C24H32FeN8O4 (space group P-1, No. 2), C vacancy defect (Vac_C), in the growth that favours it most by ML-r2SCAN with HSE06 band edges (remark: further charges may be stable) → formation energy with Fermi level in mid gap 0.81 eV
Cd5TeSe4 (space group Imm2), F on Se's site by an ML model of the study of a defect (r2SCAN, against HSE06's band edges) (remark: further charges may be stable) → defect's formation energy in mid-gap, under the growth that favours it 0.75 eV
CrFr2S2 (space group Ibam, No. 72), Se atom occupying a S lattice site (Se_S), in the growth that favours it most by ML-r2SCAN with HSE06 band edges (remark: further charges may be stable) → formation energy with Fermi level in mid gap 0.17 eV
Al2Ag2SeS3 (space group C2, No. 5), Ga atom occupying an Al lattice site (Ga_Al), in the growth that favours it most by ML-r2SCAN with HSE06 band edges (remark: further charges may be stable) → formation energy with Fermi level in mid gap 0.01 eV
CdSiAsP (space group Cc, No. 9), H interstitial defect (H_i) by an ML model of the study of a defect (r2SCAN, against HSE06's band edges) (remark: further charges may be stable) → defect's formation energy in mid-gap, under the growth that favours it 1.62 eV
TlTc3Se4Cl2 (space group P-1), Tc vacancy, in the growth that favours it most by ML-r2SCAN+rVV10 with HSE06 band edges (remark: further charges may be stable) → formation energy with Fermi level in mid gap 2.50 eV
Hg2Ge2AsP3 (space group C2, No. 5), H interstitial defect (H_i), in the growth that favours it most by ML-r2SCAN with HSE06 band edges (remark: further charges may be stable) → formation energy with Fermi level in mid gap 1.02 eV
CuLiB3N3I2 (space group P2, No. 3), Ge atom occupying a N lattice site (Ge_N), in the growth that favours it most by ML-r2SCAN with HSE06 band edges (remark: further charges may be stable) → formation energy with Fermi level in mid gap 3.37 eV
Ba2TeSb2 (space group Cmc2_1, No. 36), Te self-interstitial (Te_i), in the growth that favours it most by ML-r2SCAN+rVV10 with HSE06 band edges (remark: further charges may be stable) → formation energy with Fermi level in mid gap 1.33 eV
Ba2GeAs2 (space group P2_1/c, No. 14), P atom occupying an As lattice site (P_As), in the growth that favours it most by ML-r2SCAN+rVV10 with HSE06 band edges (remark: further charges may be stable) → formation energy with Fermi level in mid gap 0.05 eV
Ga2MgBa2P4 (space group C2/m, No. 12), K atom occupying a Ba lattice site (K_Ba), in the growth that favours it most by ML-r2SCAN with HSE06 band edges (remark: further charges may be stable) → formation energy with Fermi level in mid gap 0.14 eV
Bi2CaBa2 (space group Cmc2_1, No. 36), Te atom occupying a Bi lattice site (Te_Bi), in the growth that favours it most by ML-r2SCAN+rVV10 with HSE06 band edges (remark: further charges may be stable) → formation energy with Fermi level in mid gap 0.52 eV
Ag2GeS3 (space group Cmc2_1, No. 36), Al atom occupying a Ge lattice site (Al_Ge), in the growth that favours it most by ML-r2SCAN with HSE06 band edges (remark: further charges may be stable) → formation energy with Fermi level in mid gap 0.34 eV
TaOP (space group C2/m), Mn on Ta's site, in the growth that favours it most by ML-r2SCAN with HSE06 band edges (remark: further charges may be stable) → formation energy with Fermi level in mid gap 2.43 eV
CdMgO2 (space group Cm, No. 8), N atom occupying an O lattice site (N_O), in the growth that favours it most by ML-r2SCAN with HSE06 band edges (remark: further charges may be stable) → formation energy with Fermi level in mid gap 3.45 eV
CdZnP4 (space group Cc), interstitial P, in the growth that favours it most by ML-r2SCAN+rVV10 with HSE06 band edges (remark: further charges may be stable) → formation energy with Fermi level in mid gap 2.57 eV
C7H7N3O2S (space group P-1, No. 2), antisite H on the S sublattice (H_S), in the growth that favours it most by ML-r2SCAN with HSE06 band edges (remark: further charges may be stable) → formation energy with Fermi level in mid gap 1.15 eV
ScSbO4 (space group Pnc2, No. 30), antisite Sc on the Sb sublattice (Sc_Sb), in the growth that favours it most by ML-r2SCAN with HSE06 band edges (remark: further charges may be stable) → formation energy with Fermi level in mid gap 2.10 eV
B2O3 (space group P-3m1, No. 164), B vacancy defect (Vac_B), in the growth that favours it most by ML-r2SCAN with HSE06 band edges (remark: further charges may be stable) → formation energy with Fermi level in mid gap 1.78 eV
Ca2NF (space group Fd-3m, No. 227), Se atom occupying a F lattice site (Se_F), in the growth that favours it most by ML-r2SCAN with HSE06 band edges (remark: further charges may be stable) → formation energy with Fermi level in mid gap 1.43 eV
Ga2MgSiN4 (space group I-42m, No. 121), Tm atom occupying a Mg lattice site (Tm_Mg), in the growth that favours it most by ML-r2SCAN with HSE06 band edges (remark: further charges may be stable) → formation energy with Fermi level in mid gap 0.86 eV
CuAg2PO4 (space group I-4, No. 82), Ag vacancy defect (Vac_Ag), in the growth that favours it most by ML-r2SCAN with HSE06 band edges (remark: further charges may be stable) → formation energy with Fermi level in mid gap 0.18 eV
AlSr2GeP (space group P2_1/m, No. 11), vanadium atom occupying a Ge lattice site, in the growth that favours it most by ML-r2SCAN+rVV10 with HSE06 band edges (remark: further charges may be stable) → formation energy with Fermi level in mid gap 2.25 eV
RuCoSr2O6 (space group C2/m, No. 12), Sr self-interstitial (Sr_i), in the growth that favours it most by ML-r2SCAN+rVV10 with HSE06 band edges (remark: further charges may be stable) → formation energy with Fermi level in mid gap 4.97 eV